Surrogate-model predictions for real and hypothetical materials (not simulated directly).

When TiIr5Zn4 (P4/mmm) is calculated with ML-r²SCAN, the shear modulus is 101 GPa. When Ni2In3CSe6 (Cc) is calculated with ML-r²SCAN, the shear modulus is 20 GPa. We ran ML-r²SCAN on HfTaSi2As2 (P4mm) and found that its shear modulus is 101 GPa. When SrRb2S2 (P-3m1) is calculated with ML-r²SCAN, the shear modulus is 14 GPa.